Learned estimates of DFT results.

Task: estimate the ML-DFT-r2SCAN result for largely disordered CaTi on amorphous ZrO2 (remark: a learned potential made the glass).
Answer: work of adhesion Wad for rigid separation 4.41 J/m²

Task: estimate the ML-DFT-r2SCAN result for an Y₃Ir/amorphous HfSiO₄ gate stack, with 2 interfacial O atoms per nm² (remark: a learned potential made the glass).
Answer: work of adhesion Wad for rigid separation 2.76 J/m²

Q: What does ML-DFT-r2SCAN give for InMn on amorphous ZrO2 (remark: a learned potential made the glass)?
A: The work of adhesion Wad for rigid separation is 0.42 J/m².

Task: estimate the ML-DFT-r2SCAN result for a crystalline Ta₃Ga/amorphous HfO₂ gate stack (remark: a learned potential made the glass).
Answer: work of adhesion Wad for rigid separation 3.16 J/m²

Q: What does ML-DFT-r2SCAN give for LaNi on amorphous HfO2 (remark: a learned potential made the glass)?
A: The work of adhesion Wad for rigid separation is 2.89 J/m².

Task: estimate the ML-DFT-r2SCAN result for a crystalline HfTi/amorphous HfO₂ gate stack (remark: a learned potential made the glass).
Answer: work of adhesion Wad for rigid separation 4.27 J/m²

Q: What does ML-DFT-r2SCAN give for a crystalline Ni₃Hf/amorphous ZrO₂ gate stack, with 2 interfacial O atoms per nm² (remark: a learned potential made the glass)?
A: The work of adhesion Wad for rigid separation is 3.96 J/m².

Q: What does ML-DFT-r2SCAN give for a Mn₃Al/amorphous Al₂O₃ gate stack (remark: a learned potential made the glass)?
A: The work of adhesion Wad for rigid separation is 1.63 J/m².

Q: What does ML-DFT-r2SCAN give for a crystalline HfMoC₂/amorphous SiO₂ gate stack (remark: a learned potential made the glass)?
A: The work of adhesion Wad for rigid separation is 1.02 J/m².

Task: estimate the ML-DFT-r2SCAN result for a CoTc/amorphous Al₂O₃ gate stack (remark: a learned potential made the glass).
Answer: work of adhesion Wad for rigid separation 1.93 J/m²

Task: estimate the ML-DFT-r2SCAN result for a CoRh/amorphous HfO₂ gate stack (remark: a learned potential made the glass).
Answer: work of adhesion Wad for rigid separation 1.85 J/m²

Task: estimate the ML-DFT-r2SCAN result for a largely disordered N₃Lu/amorphous HfSiO₄ gate stack, with 2 interfacial O atoms per nm² (remark: a learned potential made the glass).
Answer: work of adhesion Wad for rigid separation 2.50 J/m²